1. Fe2B(001) [I4/mcm]/Ca2Sn(001) [Pnma] contact: ML-r2SCAN+rVV10 with HSE06 band edges (remark: this method failed a lab check) Φ_Bn 0.41 eV